Values estimated by a neural network for known or invented materials:

Compound	Symmetry	Theory	Remark	Result
Al2 Ge1 Zr1	Fm-3m, #225	ML-r2SCAN meta-GGA	-	Drude plasma energy ħΩ_p 6.4 eV
FeSF	P63mc	ML-HSE06 with spin-orbit coupling where it matters, averaged at 300 K, over all directions	-	average hole effective mass (HSE06) 1.5 mₑ
GaP–In₀.₆₂₅Al₀.₁₈₇₅Ga₀.₁₈₇₅As heterointerface grown on In₀.₆₂₅Al₀.₃₇₅As₀.₄₃₇₅P₀.₅₆₂₅(001)	-	ML-HSE06 + SOC	this method failed a lab check	valence band offset ΔE_v (positive if lower in In₀.₆₂₅Al₀.₁₈₇₅Ga₀.₁₈₇₅As) -0.1 eV
Ca₄Sb₂O(001) (I4/mmm)/GaAs(111)B (F-43m) heterojunction, lattice match 3	-	ML-r2SCAN+rVV10 with HSE06 band edges	-	valence band offset ΔE_v (positive if lower in GaAs) 0.0 eV